Task: estimate the ML-DFT (r2SCAN) result for amorphous Al<sub>0.38</sub>Si<sub>0.37</sub>Hf<sub>0.25</sub>O<sub>1.81</sub> (remark: a learned potential made the glass).
Answer: zero-frequency dielectric constant 8.3

Task: estimate the ML-hybrid DFT (HSE06) result for Ru<sub>i</sub> in tetragonal bismuth vanadium tetraoxide (space group I4<sub>1</sub>/a) (remark: further charges may be stable).
Answer: (+1/0) level relative to the valence band maximum 2.39 eV